Estimated by a model fitted to DFT

formula, space group, case, method, remark, result
silicon, -, W atom at an interstitial site carrying total charge +2, estimated HSE06, -, rate-limiting migration barrier 1.54 eV
3C-SiC, -, La_Si + V_Si complex with charge +3, ML-estimated r2SCAN, -, long-range migration barrier 6.04 eV
monoclinic ZrO2, P21/c, Lu_Zr-Zn_Zr complex, ML-predicted HSE06, shallow levels aren't counted, thermodynamic 0/-1 level above the valence band 0.86 eV
h-BN, -, V_N-Li_i pair, ML-predicted HSE06, -, energy gain upon v_N(+1) + Li_i(+1) → v_N–Li_i(+2) -0.68 eV
Ge-I, -, C_i-C_i pair, ML-predicted HSE06, -, pair binding energy for a Fermi level at the conduction band's bottom 2.4 eV
monoclinic HfO2, -, complex of N occupying one O site and the Be_i defect at nearest-neighbour separation, estimated HSE06, -, binding energy at E_F = the host's own trapped hole's level -1.65 eV
bulk 2H-WS2, -, +2 state of Cr_i, ML-r2SCAN, -, migration barrier 1.03 eV
β-Ga2O3, -, Na on Ga's site next to interstitial Li, ML-HSE06, -, binding energy for E_F pinned at mid-gap 1.28 eV
wurtzite ZnO, -, Sc_i^+3, surrogate HSE06, -, rate-limiting migration barrier 1.29 eV
Si3N4, -, "P atom at an interstitial site in the 0 charge state, β-phase", surrogate HSE06, -, diffusion barrier 0.58 eV
zinc-blende GaAs, -, nearest-neighbor pair of a Cu interstitial and substitutional Ca on the Ga sublattice, surrogate HSE06, -, binding energy (positive if they attract) (Ca_Ga(-1) + Cu_i(+1) → Ca_Ga–Cu_i(0)) 0.53 eV
GaN, P63mc, "Mo interstitial [+1], wurtzite", surrogate r2SCAN, -, migration energy 1.33 eV
LaAlO3, -, "+2 state of mobile interstitial Cd, rhombohedral", estimated r2SCAN, -, migration enthalpy 1.18 eV
bixbyite In2O3, Ia-3, Ge_In-S_O pair, estimated HSE06, -, fixed-charge binding energy (q = +1) 0.36 eV
2H-MoS2, P63/mmc, copper atom at an interstitial site beside tantalum replacing a molybdenum atom, surrogate HSE06, -, binding energy (positive if they attract) (Ta_Mo(-1) + Cu_i(+1) → Ta_Mo–Cu_i(0)) 0.51 eV
wurtzite AlN, P63mc, Mg_Al-Mn_Al pair, ML-HSE06, -, binding energy (positive if they attract) (Fermi level at the valence band's top) 0.43 eV
theta-Al2O3, -, one La atom in place of a host Al atom immediately neighbouring Si at a site normally held by Al, surrogate HSE06, shallow levels aren't counted, transition level below conduction band (+2/+1) 6.37 eV
2H-WSe2, P63/mmc, F-on-Se substitution in the first coordination shell of Nb on the W sublattice, surrogate HSE06, -, "complex binding energy, F_Se(+1) + Nb_W(-1) → F_Se–Nb_W(0) 0.91 eV"
zinc-blende InP, -, F on P's site next to P on In's site, ML-estimated HSE06, -, binding energy of the pair in charge state 0 1.83 eV
BAs, F-43m, "interstitially diffusing Hf, q = +3, zinc-blende", ML-r2SCAN, -, kinetic barrier to long-range diffusion 2.57 eV
alpha-quartz SiO2, -, Ca on Si's site next to Ge on Si's site, ML-predicted HSE06, shallow levels aren't counted, transition level above valence band (+2/+1) 0.12 eV
hexagonal La2O3, -, substitutional Cl on the O site immediately neighbouring S on the O sublattice, surrogate HSE06, -, energy released by the reaction Cl_O(+1) + S_O(+2) → Cl_O–S_O(+3) 0.23 eV
bixbyite Y2O3, -, 1NN complex of an extra Na atom between lattice sites with Si at a site normally held by O, ML-HSE06, -, binding energy (attraction positive) for Si_O(+4) + Na_i(+1) → Si_O–Na_i(+5) -0.7 eV
GaP, -, "F_P + V_P complex [+3], zinc-blende", ML-predicted r2SCAN, -, migration enthalpy 2.37 eV
Cu2O, Pn-3m, "extra, interstitial Co atom beside a Sc_Cu substitution", ML-HSE06, -, Fermi-level-dependent binding energy at mid-gap 0.18 eV
bromellite (BeO), -, one C atom in place of a host Be atom paired with the F_i defect at nearest-neighbour distance, ML-predicted HSE06, -, binding energy for all-neutral constituents 4.38 eV
"Hf0.5Zr0.5O2 in hafnia's polar orthorhombic form, with Hf and Zr in alternate (001) planes", -, N on O's site next to interstitial O, ML-predicted HSE06, -, "complex binding energy, N_O(+2) + O_i(0) → N_O–O_i(+2) 2.3 eV"
zinc-blende ZnTe, -, vacant Te site paired with interstitial Cr, ML-HSE06, shallow levels aren't counted, thermodynamic +2/+1 level above the valence band 0.92 eV
"crystalline InGaZnO4, with Ga and Zn ordered in rows", -, Sr_Zn substitutional defect and Na substituting for In on neighbouring sites, estimated HSE06, shallow levels aren't counted, charge transition level (0/-1) below the conduction band minimum 2.2 eV